Ba3CaGa3 (P63/mmc)
functional: ML-DFT-r2SCAN
mean sound speed: 1.89 km/s